Estimated by a model fitted to DFT

Crystal, Method, Remark, Ideal work of separation (W_sep) [J m-2]
Pnnm NiSb2(101) on Cmmm Nb5B6(010), estimated r2SCAN+rVV10, -, 2.99
orthorhombic Ni3B(011) covered by B2 TbMg(110), estimated r2SCAN+rVV10, -, 3.67
orthorhombic RuB2(100) covered by cubic ScPt(111), estimated r2SCAN+rVV10, -, 3.68
rhombohedral RbSmS2(10-11) covered by rhombohedral RbTmS2(10-11), estimated r2SCAN+rVV10, -, 0.62
cubic NaCl(100) covered by cubic NbC(100), estimated r2SCAN+rVV10, this method failed a lab check: work of separation, 0.37
trigonal HfSe2(0001) covered by hexagonal BN(0001), estimated r2SCAN+rVV10, -, 0.33
delafossite PtCoO2(0001) covered by hexagonal NiSb(10-10), estimated r2SCAN+rVV10, -, 3.51
β-Mo2N(100) covered by fcc Al(100), estimated r2SCAN+rVV10, -, 2.95
orthorhombic NbB(010) covered by hexagonal FeSn(10-10), estimated r2SCAN+rVV10, -, 3.16
C2/c Cu6Sn5(100) on Pnnm CuSe2(010), estimated r2SCAN+rVV10, -, 1.15
tetragonal Cs2HgO2(101) covered by pyrite-type PdAs2(111), estimated r2SCAN+rVV10, this method failed a lab check: work of separation, 0.39
P-3m1 Sc2C(0001) on Pm-3m BaSnO3(110), estimated r2SCAN+rVV10, this method failed a lab check: work of separation, 4.42
trigonal SiO2(10-10) covered by orthorhombic ZrSi(001), estimated r2SCAN+rVV10, this method failed a lab check: work of separation, 2.9
trigonal MgO2H2(0001) covered by cubic Na2Se(111), estimated r2SCAN+rVV10, -, 0.42
cubic TaIr3(100) covered by B2 YAg(110), estimated r2SCAN+rVV10, -, 4.15
hexagonal WC(11-20) covered by hexagonal V2AlC(0001), estimated r2SCAN+rVV10, -, 6.1